Estimates, from a fitted model

# ML-estimated mean atomic volume [Å³ per atom]
P2Te3 is 27
BaTe0.74Se1.26O6 is 16.0
CaGdZn3GaO7 is 12.9
PrNi2As2 is 16.4
Gd2Ir3O9 [Pnma, no. 62] is 12.1
Li2BaMgV2O8 is 12.5
Cs3VCS8 is 29
MgH6C2S2O6 is 11.5
ZnP5H6C7Cl is 15.2
Rb3P is 41
PrCrTe3 is 27
Sr2Ga2Si3O10 is 12.2
Cs2NaCoC6N6 is 19.7
CdPt3O4 is 12.2
ZnPd3 is 14.5
BaCo2 is 21
Gd5P3H is 22
Y0.8Nd0.2 is 33
KCS2N5 is 16.7
EuGePt2 is 19.6
Ti3AlO is 13.8
KDy2CuS4 is 23
Ga2BiTe4Cl7 is 31
Y2Tl is 28